Co₀.₆₇B₀.₂₇W₀.₀₆ glass by ML-r2SCAN (remark: a learned potential made the glass) -> energy of formation ΔEf 0.03 eV per atom
Ga4GeSe7 (I-42m) by ML-r2SCAN+rVV10 -> hole effective mass 1.47 m_0
indium tantalate (P2/c), (101) surface, from the bulk band edges by ML-r2SCAN -> ionization potential (IP) 7.36 eV
SrHgSiS₄ (Pnn2) by ML-HSE06 -> high-frequency dielectric constant 5.12
Cs₂Mn₃CdAg₂Cl₁₂ (P-1) by ML-HSE06 -> predicted band gap 3.95 eV
HfAu₂Al (P4/mmm), (101) surface by ML-r2SCAN -> workfunction 4.41 eV
interface of Cd₀.₄₃₇₅Zn₀.₅₆₂₅Se with In₀.₄₃₇₅Ga₀.₅₆₂₅As₀.₇₅Sb₀.₂₅, strained to ZnTe (001) by ML-HSE06 with spin–orbit coupling (remark: this method failed a lab check) -> electron barrier from Zn₀.₅₆₂₅Cd₀.₄₃₇₅Se into In₀.₄₃₇₅Ga₀.₅₆₂₅As₀.₇₅Sb₀.₂₅ -0.31 eV
Na₂DyReO₆ (Fm-3m), (210) surface by ML-r2SCAN -> surface formation energy 1.00 J m-2